These calculated values have been blurred a little, so none is exact

| Formula | Symmetry | System | Theory | Remark | Result |
|---|---|---|---|---|---|
| Si2N2O | Cmc21 | F-on-O substitution as a nearest neighbour of a vacancy left by a missing O atom | approximate HSE06 | - | energy lowering upon pairing, F_O(-1) + v_O(0) → F_O–v_O(-1) 0.52 eV |
| monoclinic HfO2 | - | complex of Nb on the Hf site and S on the O site | approximate HSE06 | Nb_Hf–S_O(+7) may not be converged; the host may rearrange around S_O(+6); S_O(+6) may not be converged; a level of Nb_Hf–S_O may be missing | binding energy (positive if they attract) (Nb_Hf(+1) + S_O(+6) → Nb_Hf–S_O(+7)) -1.21 eV |
| corundum (Al2O3) | - | Cl_O-Y_Al complex | approximate HSE06 | - | charge-neutral pair binding energy 0.38 eV |
| zinc-blende GaAs | - | Cu_Ga-In_Ga complex | approximate HSE06 | - | complex binding energy for total charge -2 0.13 eV |
| wurtzite AlN | - | Be_Al-Be_Al complex | approximate HSE06 | - | binding energy for E_F pinned at the conduction band's bottom -0.72 eV |
| β-Ga2O3 | - | Si on Ga's site next to Ti on Ga's site | approximate HSE06 | - | binding energy for all-neutral constituents -0.13 eV |
| zircon-type HfSiO4 | - | one Si atom in place of a host Hf atom and a single H interstitial side by side | approximate HSE06 | some electrons of Si_Hf–H_i(-3) may be the host's own | pair binding energy for a Fermi level at the conduction band's bottom -0.01 eV |
| 4H-silicon carbide | - | vanadium-for-Si substitution adjacent to an As-for-Si substitution | approximate HSE06 hybrid DFT | - | complex binding energy (neutral defects, isolated defects minus complex) 1.81 eV |
| monoclinic ZrO2 | - | nearest-neighbour pair of Sr on the Zr sublattice and an empty O lattice site | approximate HSE06 | the host may rearrange around Sr_Zr(0) | binding energy (positive if they attract) (between neutral defects) 6.86 eV |
| wurtzite GaN | - | N interstitial immediately neighbouring an extra N atom between lattice sites | approximate HSE06 | - | energy released by the reaction N_i(+1) + N_i(+1) → N_i–N_i(+2) 2.11 eV |
| Hf0.5Zr0.5O2 in hafnia's polar orthorhombic form, with Hf and Zr in alternate (001) planes | - | C replacing an O atom next to Ti replacing a Hf atom | approximate HSE06 | - | binding energy (positive if they attract) (C_O(-2) + Ti_Hf(0) → C_O–Ti_Hf(-2)) 0.93 eV |
| crystalline InGaZnO4, with Ga and Zn ordered in rows | - | Mg on Zn's site next to a vacancy of O | approximate HSE06 | - | association energy for Mg_Zn(0) + v_O(+2) → Mg_Zn–v_O(+2) -0.45 eV |